Ho<sub>6</sub>Co<sub>2</sub>S (space group #71) was studied in ML-r2SCAN, where its ΔE<sub>f</sub> equals -0.6 eV per atom.
a Mg<sub>4</sub>NiO<sub>4</sub>(OH)<sub>2</sub>(0001) slab (space group #166) was studied in ML-r2SCAN+U+rVV10, where its ionisation energy equals 2.8 eV.
Ir<sub>6</sub>PdCu<sub>2</sub> (space group #12) was studied in ML-r2SCAN, where its plasma energy ħω_p equals 4.1 eV.
MgIn<sub>2</sub>GaS<sub>3</sub> (space group #164) was studied in ML-HSE06+D3, where its predicted bandgap energy equals 0.0 eV.
Al3Rh2 (space group C2/m) was studied in ML-r2SCAN, where its bulk elastic modulus equals 166 GPa.
amorphous Sb44Si19P5Bi32 was studied in ML-r2SCAN+rVV10 (remark: a learned potential made the glass), where its density equals 6.2 g/cm3.
ZrAgZn<sub>14</sub> (space group #38) was studied in ML-r2SCAN, where its plasma energy ħω_p equals 4.6 eV.
Within ML-r2SCAN+rVV10, Ir(001) on Sc2Si2O7(110) (thortveitite structure) (remark: this method failed a lab check) is found to have a reversible work per unit area to separate the interface into two free surfaces of 1.3 J/m².